Values estimated by a neural network (not first-principles results).

Calculations on CdAlPS (I-4) with ML-HSE06 yield an estimated band gap of 2.80 eV. Calculations on the (110) surface of K2Li2B2O5 (Cmcm) with ML-r2SCAN yield an ionization potential of 3.82 eV. With ML-HSE06 + spin-orbit coupling, we obtain for Ge0.875Sn0.125/In0.125Al0.3125Ga0.5625As on In0.35Ga0.65As(110) (remark: this method failed a lab check) a CBM of In0.125Al0.3125Ga0.5625As relative to Ge0.875Sn0.125 of 0.30 eV. With ML-r2SCAN with HSE06 band edges, we obtain for TiAl on GaN(10-10) (remark: this method failed a lab check) an n-type barrier height of 0.63 eV.